Machine-learning estimates for real and hypothetical materials:

ML-r2SCAN+U+rVV10 gives HgCrBr3 in R-3 an energy of formation of -0.7 eV per atom.
ML-r2SCAN+rVV10 gives trigonal Ca₁₀Mg₅Li₂Si₄Se₁₈ in P3m1 an energy of formation of -1.7 eV per atom.
ML-r2SCAN+rVV10 gives monoclinic CON₂Po₂ in C2/c an energy of formation of -0.1 eV per atom.
ML-optB86b-vdW predicts that rhombohedral Ga₂Ni₃Te₂ in R3̄m has an energy of formation of -0.3 eV per atom.
ML-r2SCAN predicts that tetragonal GaZn₄Ca₂Ge₃ in P4̄m2 has an energy of formation of -0.4 eV per atom.
ML-r2SCAN+rVV10 gives rhombohedral Ir₂InCu in R3̄m an energy of formation of 0.0 eV per atom.
ML-r2SCAN predicts that triclinic Ga₄ZnMg in P1̄ has an energy of formation of 0.0 eV per atom.
ML-r2SCAN gives monoclinic Sn₂Ga₄Hg₂Mn in C2/m an energy of formation of 0.1 eV per atom.
ML-r2SCAN predicts that cubic Ni₄Y₂La₁₃Ge₁₂ in F4̄3m has an energy of formation of -0.9 eV per atom.
ML-r2SCAN+rVV10 gives hexagonal SrP₂N₄ in P6₃22 an energy of formation of -1.0 eV per atom.
ML-r2SCAN gives cubic Zn₃Au₄CaSr₂ in P4̄3m an energy of formation of -0.6 eV per atom.
ML-r2SCAN predicts that monoclinic PuRb₂Cs₃O₆ in C2/m has an energy of formation of -2.0 eV per atom.